Estimates, from a fitted model

# ML-estimated shear modulus G [GPa]; ML-estimated compression modulus [GPa]; ML-estimated total thermal conductivity [W/mK]
Mo2IrC: 144, 331, 18.5
Gd6.65Tb0.35Pd3: 17.9, 55, 3.10
MgSb: 23.4, 42.1, 2.90
TiNiB: 127, 220, 22.0
trigonal Sr(HO)2 (space group #164): 19.4, 31.4, 8.5
Li6TlGa2TeF17: 21.8, 40.2, 1.08
TiB0.49C0.49: 167, 207, 53
Sm2Re2Se7: 32.7, 73, 1.32
Sr2O5: 38.0, 77, 1.95
NbSnV: 72, 152, 5.8
Cr(AgTe)3: 12.6, 33.8, 0.380
Na2SrSiS4: 18.6, 36.0, 1.53
Y1.92In0.08O3: 66, 148, 7.9
Ba0.92Ni4Sn4.72Sb7.28: 43.5, 82, 14.5
tetragonal Cs2CaV4O12 (space group #82): 21.7, 41.6, 1.44
ZrTi2: 36.1, 98, 16.3